These calculated values have been blurred a little, so none is exact.

The approximate HSE06 functional places the binding energy Eb for neutral defects (positive = bound) for the Si-vacancy pair (Si_Y–V_Y) in cubic Y2O3 (remark: the host may rearrange around Si_Y–v_Y(0)) at about 4.08 eV.
The approximate PBE0 value of the binding energy Eb for Ba_Hf^{0} + Ca_Hf^{0} ⇌ (Ba_Hf–Ca_Hf)^{0} (positive = bound) for the Ba-Ca pair (Ba_Hf–Ca_Hf) in monoclinic HfO2 (P2_1/c) (remark: the host may rearrange around Ba_Hf–Ca_Hf(0); the host may rearrange around Ba_Hf(0); the host may rearrange around Ca_Hf(0)) is about 2.31 eV.
The short answer is that the approximate HSE06 ΔE for impurity transfer (bulk Si → bulk Si0.5Ge0.5) for Sb substituting for Ge or Si at the Si0.5Ge0.5/Si(110) heterointerface (2D concentration of 1.19×10¹⁴ atoms per cm²) (remark: the alloy is an ordered stand-in) is about 0.06 eV.
Within the approximate r2SCAN approximation, the Gibbs energy of GB segregation for In in Ti at 750 K takes the value about -0.3 eV.
The entry for S replacing O (S_O) in monoclinic HfO2 records the approximate PBE0 metastable (3+/4+) defect level above the top of the valence band as about 2.45 eV.
Result for a film of Zn2SiO4 (11-20) on tetragonal GeO2 (100), approximate r²SCAN+rVV10 with HSE06 band edges level, valence band discontinuity ΔEv (positive if higher in Zn2SiO4): 0.6 eV.
If you need the migration energy barrier along the [0 0 1] direction for Zr hopping between interstitial positions in rutile TiO2 (+4 charge state) (remark: In r2SCAN a form with the displaced host atom further from the guest, or the host further rearranged, lies up to 0.5 eV below the lowest compact form), approximate HSE06 gives about 1.31 eV.
For Te on Si's site next to a vacancy of Si in diamond cubic Si (Fd-3m), we find the approximate HSE06 binding energy Eb for Te_Si^{+} + V_Si^{-} ⇌ (Te_Si–V_Si)^{0} (positive = bound) to be 2.78 eV.
Turning to WSTe on GaSe (remark: this method failed a lab check: barrier for holes), the approximate r²SCAN+rVV10 with HSE06 band edges valence band discontinuity ΔEv (positive if higher in GaSe) amounts to about -1.56 eV.
The approximate r²SCAN+rVV10 with HSE06 band edges data give the conduction band discontinuity ΔEc (positive if higher in Ge4As2Te7) for a film of Ge4As2Te7 (0001) on ZnGeO3 (0001) as -2.47 eV.
For P on Ge's site next to a vacancy of O in alpha-quartz GeO2 (P3121) (remark: P_Ge–v_O(+3) has rearranged away from the named sites; P_Ge–v_O(+3) may not be converged), the (+/3+) defect level below the bottom of the conduction band at the approximate HSE06 level of theory is about 3.34 eV.
System: Be incorporated on Ga or In sites at the In0.5Ga0.5P/GaAs(001) heterojunction interface (2D concentration of 1.56×10¹⁴ atoms per cm²); functional: approximate r2SCAN; interfacial segregation energy relative to bulk In0.5Ga0.5P: -0.20 eV.
Note on EuSi2 on top of Si (110), with interfacial Sb (remark: this method failed its lab check): p-SBH with approximate r²SCAN with HSE06 band edges is 1.2 eV.
Approximate r2SCAN | Cu migration by the interstitial mechanism in HfO2 (Pca21, polar orthorhombic, charge +1) | upper limit on E_mig for 3D diffusion | about 2.38 eV
We consider Mg hopping between interstitial positions in zinc-blende ZnSe (+2 charge state), for which the approximate HSE06 barrier to long-range migration in three dimensions is about 1.3 eV.
Entry for a film of Bi2O2Se (112) on Ba2HfS4 (110): approximate r²SCAN+rVV10 with HSE06 band edges conduction band discontinuity ΔEc (positive if higher in Bi2O2Se) = -0.35 eV.
